1. Nb₂CS₂/SnSe₂ monolayer junction: ML-r2SCAN+rVV10 with HSE06 band edges (remark: this method failed a lab check) Ec − EF at the interface 0.6 eV
2. monolayer SnSe on TiN(110): ML-r2SCAN+rVV10 with HSE06 band edges (remark: this method failed a lab check) Ec − EF at the interface 0.8 eV
3. Y(0001)/BiOCl monolayer junction: ML-r2SCAN+rVV10 with HSE06 band edges (remark: this method failed a lab check) Ec − EF at the interface 0.3 eV
4. graphite/TiS₃ monolayer junction: ML-r2SCAN+rVV10 with HSE06 band edges (remark: this method failed a lab check) Ec − EF at the interface 0.3 eV
5. ZrC(100)/Bi₂Te₃ monolayer junction: ML-r2SCAN+rVV10 with HSE06 band edges (remark: this method failed a lab check) Ec − EF at the interface -0.8 eV
6. Ag(100)/GeS monolayer junction: ML-r2SCAN+rVV10 with HSE06 band edges (remark: this method failed a lab check) Ec − EF at the interface 0.8 eV
7. Au(110)/WSSe monolayer (S side down) junction: ML-r2SCAN+rVV10 with HSE06 band edges (remark: this method failed a lab check) Ec − EF at the interface 0.5 eV
8. Y(0001)/PdS₂ monolayer junction: ML-r2SCAN+rVV10 with HSE06 band edges (remark: this method failed a lab check) Ec − EF at the interface 1.2 eV
9. monolayer GeS on Mo(110): ML-r2SCAN+rVV10 with HSE06 band edges (remark: this method failed a lab check) Ec − EF at the interface 1.0 eV
10. Ni(111)/ZrSe₂ monolayer junction: ML-r2SCAN+rVV10 with HSE06 band edges (remark: this method failed a lab check) Ec − EF at the interface 0.3 eV
11. Pt(100)/SnSe₂ monolayer junction: ML-r2SCAN+rVV10 with HSE06 band edges (remark: this method failed a lab check) Ec − EF at the interface 0.2 eV
12. Cu₃Au(111)/SnO monolayer junction: ML-r2SCAN+rVV10 with HSE06 band edges (remark: this method failed a lab check) Ec − EF at the interface 1.5 eV
13. PdTe₂/GaTe monolayer junction: ML-r2SCAN+rVV10 with HSE06 band edges (remark: this method failed a lab check) Ec − EF at the interface 1.0 eV
14. monolayer α-In2Se3 (tetrahedral In down) on TaN(100): ML-r2SCAN+rVV10 with HSE06 band edges (remark: this method failed a lab check) Ec − EF at the interface 0.2 eV
15. monolayer SnS2 on 1T-TaSe2: ML-r2SCAN+rVV10 with HSE06 band edges (remark: this method failed a lab check) Ec − EF at the interface 0.3 eV
16. AuIn₂(111)/Bi₂Te₃ monolayer junction: ML-r2SCAN+rVV10 with HSE06 band edges (remark: this method failed a lab check) Ec − EF at the interface -0.7 eV